Values estimated by a neural network for known or invented materials (not first-principles results):

MgS3TeZn3 (P3m1) was studied in ML-HSE06 with spin-orbit coupling where it matters, averaged at 300 K, where its HSE06 mean hole effective mass mh* equals 0.58 mₑ.

Within ML-r²SCAN with HSE06 band edges, YGa6 on a diamond (110) substrate (remark: this method failed a lab check) is found to have an n-type SBH of 4.32 eV.

non-crystalline Ge29Se55S16 was studied in ML-r²SCAN+D3 (remark: a learned potential made the glass), where its formation energy equals -0.18 eV per atom.

the (10-12) DyGaZn surface (P63/mmc) was studied in ML-RPBE, where its electron work function equals 3.48 eV.

The (11-20) surface of BaCa7Al4Nb4S24 (P3m1) was studied in ML-r²SCAN, where its surface energy γ equals 0.48 J m⁻².

IrSn2 on an AlGaN2 (000-1) substrate was studied in ML-r²SCAN, where its interface energy equals 2.19 J m⁻².

the (101) AgPd2 surface (Pnnm) was studied in ML-RPBE, where its electron work function equals 4.76 eV.

AlCuMg2Se4 (I-42m) was studied in ML-r²SCAN, where its high-frequency dielectric constant ε∞ equals 5.42.

Within ML-r²SCAN, the (010) Hf3MgN8Ti5 surface (Cmcm) is found to have an electron work function of 2.37 eV.

Within ML-r²SCAN, the (20-21) surface of Sc2TcAl3 (P63/mmc) is found to have a surface energy γ of 1.66 J m⁻².

non-crystalline Ge17As22Te17Se44 was studied in ML-r²SCAN+D3 (remark: a learned potential made the glass), where its formation energy equals -0.05 eV per atom.

Within ML-HSE06+SOC, AlAs1−xPx (x = 0.1875)/AlAs1−xSbx (x = 0.4375), (001) orientation, at the in-plane lattice constant of GaSb (remark: this method failed a lab check) is found to have a valence band offset (AlAs0.8125P0.1875 relative to AlAs0.5625Sb0.4375) of -0.23 eV.

Within ML-r²SCAN, C2Ca11N10 (Aem2) is found to have a predicted E_gap of 1.32 eV.

Within an ML model of a learned potential, non-crystalline Si0.84Ta0.1Y0.06O1.419N0.4 is found to have a mass density ρm of 3.18 g/cm^3.

Within an ML model of a learned potential, non-crystalline Si14As18Te57Se11 is found to have a mass density ρm of 4.78 g/cm^3.

Within ML-r²SCAN, Ta at infinite dilution in elemental gallium (Ga) (Pm-3n) is found to have a solution energy relative to the elemental solute of 0.15 eV.